Machine-learning estimates, not calculations

Task: estimate the ML-estimated r²SCAN+rVV10 result for P6/mmm ThNi2(0001) on Fd-3m LaMg2(110).
Answer: work of separation 3.26 J/m²

Q: What does ML-estimated r²SCAN+rVV10 give for C2/m CuAl(11-2) on Pm-3m TmAu(110)?
A: The work of separation is 2.54 J/m².

Task: estimate the ML-estimated r²SCAN+rVV10 result for cubic GaN (110)/Cu3NbS4 (110).
Answer: work of separation 0.96 J/m²

Task: estimate the ML-estimated r²SCAN+rVV10 result for TiSi2 (010) (Cmcm)/NbGa3 (101).
Answer: work of separation 3.17 J/m²